Estimated by a model fitted to DFT

rutile TiO2 (P42/mnm), S on O's site next to a vacancy of Ti by ML-hybrid DFT (HSE06) (remark: shallow levels aren't counted) → (2+/0) CTL above the VBM 1.66 eV
low quartz (SiO2), Si-site Cd complexed with O-site Se by ML-predicted hybrid DFT (HSE06) (remark: shallow levels aren't counted) → (3+/2+) CTL above the VBM 0.67 eV
hexagonal La2O3 (P-3m1, No. 164), La-site Hf complexed with La-site In by estimated hybrid DFT (HSE06) (remark: shallow levels aren't counted) → (+/−) CTL above the VBM 4.56 eV
beta-Si3N4, Si-site Ag complexed with Si-site B by estimated hybrid DFT (HSE06) (remark: shallow levels aren't counted) → (2−/3−) CTL above the VBM 2.68 eV